Surrogate-model predictions

Task: estimate the ML-estimated r2SCAN+rVV10 result for the Ti$_{3}$AlC$_{2}$ (0001)/CaZrO$_{3}$ (100) interface (remark: this method failed a lab check: work of separation).
Answer: work of separation (WoS) 2.46 J/m2

Task: estimate the ML-estimated r2SCAN+rVV10 result for P63/mmc Sr(10-11) on R-3m PtCoO2(11-20).
Answer: work of separation (WoS) 2.66 J/m2